crystal & space group & system & functional & remark & result \\
\hline
Fe17Ga8V7 & I4mm & - & ML-DFT-PBEsol & - & resistivity ρ at 300 K 91 μΩ·cm \\
tantalum disilicide/cadmium sulfide (0001) & - & - & ML-DFT-r2SCAN & - & interfacial energy 1.3 J m⁻² \\
Ca4Mn3O12Sr2 & Pm & neutral missing manganese atom (VMn), μ_Mn at the Mn-rich limit & ML-DFT-r2SCAN & - & E_form 9.4 eV \\
MgRhYZn & F-43m & - & ML-DFT-r2SCAN & - & unscreened plasma frequency 5.5 eV \\
Sr3Al on amorphous Al2O3 with 2 O/nm² between them & - & - & ML-DFT-r2SCAN & a learned potential made the glass; this method failed a lab check & EWF 3.2 eV \\
thorium tetrachloride & I4_1/amd & - & ML-r²SCAN+rVV10 & - & effective mass of holes 1.8 m0 \\
Si2CN4(100) [Aea2] with an ErNiSb(110) [F-43m] overlayer & - & - & ML-r²SCAN+rVV10 & this method failed a lab check & interface separation energy 1.6 J m⁻² \\
AgCuSe2Sr & C2/m & strontium-site magnesium (MgSr) & ML-DFT-HSE06 & further charges may be stable & charge-state transition level (0/-) referenced to the VBM 1.5 eV \\
β-Ga1.5Al0.5O3/β-Ga0.75Al1.25O3 grown on β-Al1.5In0.5O3(001) & - & - & an ML model of a dielectric-dependent hybrid + spin-orbit coupling & this method failed a lab check & CBM of β-Al1.25Ga0.75O3 relative to β-Al0.5Ga1.5O3 0.7 eV \\
CoRhSnZn & F-43m & - & ML-DFT-r2SCAN & - & formation energy from the elements -0.2 eV/atom \\
amorphous Al1O1.29N0.14 on monolayer MoS2 & - & - & ML-r²SCAN with hybrid band edges & a learned potential made the glass; this method failed a lab check & CBM of Al1O1.29N0.14 relative to MoS2 2.1 eV \\
Cd2Hg6S7Se & C2 & - & ML-r²SCAN+rVV10 & - & isotope-pure κ_ph at room temperature, averaged over directions (BTE, r2SCAN) 0.4 W m⁻¹ K⁻¹ \\
indium arsenide/In0.6875Ga0.3125As0.3125P0.6875 grown on InP(001) & - & - & ML-HSE06 + spin-orbit coupling & this method failed a lab check & VBM of InAs relative to In0.6875Ga0.3125As0.3125P0.6875 0.4 eV \\
B2BaO8Th2 & R-3m & - & ML-DFT-HSE06 & - & estimated E_g 5.6 eV \\
Al2C2TaTiVY & Pmm2 & - & ML-revTPSS & - & formation energy from the elements -0.6 eV/atom \\
Al2MnSc8(031) slab & Immm & - & ML-DFT-r2SCAN & - & γ_surf 1.4 J m⁻² \\
barium germanate(211) slab & Pm-3m & - & ML-DFT-r2SCAN & - & γ_surf 0.7 J m⁻² \\
Pb(001) on BaO(001) (rock salt structure) & - & - & ML-r²SCAN+rVV10 with HSE06 band edges & - & n-type SBH 1.4 eV \\
film of Ba3Ir on a-Al2O3 & - & - & ML-DFT-r2SCAN & a learned potential made the glass & ideal work of separation with unrelaxed surfaces 2.1 J m⁻² \\
non-crystalline Si24As21S55 & - & - & ML-r²SCAN+D3 & a learned potential made the glass & ΔE_f -0.4 eV/atom \\
non-crystalline As14Se40S46 & - & - & ML-r²SCAN with HSE06's shift & a learned potential made the glass; this method failed a lab check & estimated optical gap E_opt from Tauc extrapolation 1.8 eV \\
Cr3Fe4Sb4 & P4mm & - & ML-DFT-r2SCAN & - & shear modulus 30 GPa \\
non-crystalline 80.2HfO2·13Sc2O3·6.8BaO & - & - & ML-DFT-r2SCAN & a learned potential made the glass & DC dielectric constant 19 \\
lithium chloride (100) [Fm-3m]/silica(10-10) [P3_221] heterostructure & - & - & ML-r²SCAN+rVV10 with HSE06 band edges & - & VBM of LiCl relative to SiO2 1.0 eV \\